Machine-learning estimates, not calculations

ML-predicted r²SCAN+rVV10 gives Fm-3m Ca(110) on Pm-3m VIr3(110) a separation work of 3.58 J m⁻². ML-predicted r²SCAN+rVV10 gives a ZrTe(10-11)/CeO2(111) stack (remark: this method failed a lab check: work of separation) a separation work of 2.31 J m⁻². ML-predicted r²SCAN+rVV10 gives a cubic HfO2(110)/Te(10-10) stack a separation work of 0.51 J m⁻². ML-predicted r²SCAN+rVV10 predicts that a TaNi3(001)/HfSi(210) stack has a separation work of 3.72 J m⁻². ML-predicted r²SCAN+rVV10 predicts that an In(101)/CoPt(001) stack has a separation work of 3.05 J m⁻². ML-predicted r²SCAN+rVV10 predicts that a film of Pb(001) on WSi2(101) (remark: this method has passed no lab check, and failed one on pairs that react) has an ideal work of separation (W_sep) of 1.4 J m⁻². ML-predicted r²SCAN+rVV10 predicts that an AlB2(10-11)/NbSe2(0001) stack has a separation work of 0.63 J m⁻². ML-predicted r²SCAN+rVV10 predicts that a Li3Sb(111)/InSe(0001) (P63/mmc) stack has a separation work of 0.43 J m⁻².